{"formula": "NiAl(110) deposited on Sr-terminated SrSnO3(010)", "xc": "ML-r2SCAN+rVV10", "remark": "this method failed a lab check", "work of separation [J/m²]": 1.01}